Q: What does ML-r2SCAN shifted to the HSE06 gap give for K6Pb2S7 in Pc, no. 7?
A: The direct absorption onset at α = 1 μm⁻¹ is 2.52 eV.

Q: What does ML-r2SCAN+rVV10 shifted to the HSE06 gap give for C12H16Cl2AgN4O2 in P-1, no. 2?
A: The direct absorption onset at α = 1 μm⁻¹ is 3.28 eV.

Task: estimate the ML-r2SCAN+rVV10 shifted to the HSE06 gap result for LaInS3 in Ama2.
Answer: direct absorption onset at α = 1 μm⁻¹ 2.91 eV

Q: What does ML-r2SCAN+U shifted to the HSE06 gap give for Mn2O12Ta3V in Cm, no. 8?
A: The direct absorption onset at α = 1 μm⁻¹ is 2.46 eV.

Q: What does ML-r2SCAN+U shifted to the HSE06 gap give for F6GaTi in C2/m, no. 12?
A: The direct absorption onset at α = 1 μm⁻¹ is 3.72 eV.

Q: What does ML-r2SCAN shifted to the HSE06 gap give for CdGeO8V2 in C2/m, no. 12?
A: The direct absorption onset at α = 1 μm⁻¹ is 4.55 eV.

Task: estimate the ML-r2SCAN shifted to the HSE06 gap result for Cd5Ge2Li10O20Si3 in P-1, no. 2.
Answer: direct absorption onset at α = 1 μm⁻¹ 4.54 eV

Q: What does ML-r2SCAN+rVV10 shifted to the HSE06 gap give for SnAg2GeSeS3 in P1?
A: The direct absorption onset at α = 1 μm⁻¹ is 2.06 eV.

Q: What does ML-r2SCAN+rVV10 shifted to the HSE06 gap give for Br2Cl4Hg2Pt in I4/mmm, no. 139?
A: The direct absorption onset at α = 1 μm⁻¹ is 3.48 eV.

Q: What does ML-r2SCAN+rVV10 shifted to the HSE06 gap give for Mg2ZnO3 in C2/c?
A: The direct absorption onset at α = 1 μm⁻¹ is 5.20 eV.

Task: estimate the ML-r2SCAN+U shifted to the HSE06 gap result for TlCrVF6 in C2/c.
Answer: direct absorption onset at α = 1 μm⁻¹ 3.18 eV

Q: What does ML-r2SCAN+rVV10 shifted to the HSE06 gap give for CsAgS in Cmcm?
A: The direct absorption onset at α = 1 μm⁻¹ is 3.36 eV.

Task: estimate the ML-r2SCAN+U shifted to the HSE06 gap result for HfMn2MoO8 in Cmmm, no. 65.
Answer: direct absorption onset at α = 1 μm⁻¹ 2.31 eV

Task: estimate the ML-r2SCAN+rVV10 shifted to the HSE06 gap result for Cl6KMgRh in P-31c, no. 163.
Answer: direct absorption onset at α = 1 μm⁻¹ 3.66 eV

Task: estimate the ML-r2SCAN shifted to the HSE06 gap+SOC result for Bi14MoSe24 in I4/m, no. 87.
Answer: direct absorption onset at α = 1 μm⁻¹ 0.54 eV

Q: What does ML-r2SCAN+U shifted to the HSE06 gap give for La2NiO2Se4Si in I222, no. 23?
A: The direct absorption onset at α = 1 μm⁻¹ is 2.21 eV.